Estimates for ideal, clean interfaces

1. Fm-3m HfN(100) on Fm-3m Co(100): estimated r2SCAN+rVV10 W_sep 3.2 J/m2
2. Pm-3m TiIr3(110) on Pm-3m RuAl(100): estimated r2SCAN+rVV10 W_sep 5 J/m2
3. Be(0001) on Nb2O5(110) (B-type pentoxide structure): estimated r2SCAN+rVV10 (remark: this method failed a lab check: a work of adhesion's change between two substrates) W_sep 1.1 J/m2
4. hcp Os(0001) grown on rhombohedral GaF3(0001): estimated r2SCAN+rVV10 (remark: this method failed a lab check: work of separation) W_sep 1.8 J/m2